Estimates for ideal, clean interfaces

{"compound": "Cmcm ZrSi2(021) on P63/mcm Zr5Si3(10-10)", "method": "surrogate r2SCAN+rVV10", "work of separation [J/m²]": 3.32}
{"compound": "V2O5(001)/FeBO3(10-14) interface", "method": "surrogate r2SCAN+rVV10", "work of separation [J/m²]": 0.34}
{"compound": "ZrSi2(021)/Sr2Sn(001) interface", "method": "surrogate r2SCAN+rVV10", "remark": "this method failed a lab check: work of separation", "work of separation [J/m²]": 1.46}
{"compound": "NdGa2(0001)/Ta2Te3(20-1) interface", "method": "surrogate r2SCAN+rVV10", "work of separation [J/m²]": 1.53}
{"compound": "YCuS2(100)/LaCuOSe(102) interface", "method": "surrogate r2SCAN+rVV10", "work of separation [J/m²]": 0.94}
{"compound": "GaP(110)/ZrSe2(0001) interface", "method": "surrogate r2SCAN+rVV10", "work of separation [J/m²]": 0.22}
{"compound": "Pbcn V2C(110) on P63/mmc Hf(10-10)", "method": "surrogate r2SCAN+rVV10", "work of separation [J/m²]": 4.67}
{"compound": "Pt(111)/LaAlO3(11−20) interface", "method": "surrogate r2SCAN+rVV10", "remark": "this method failed a lab check: a work of adhesion's change between two substrates", "work of separation [J/m²]": 1.29}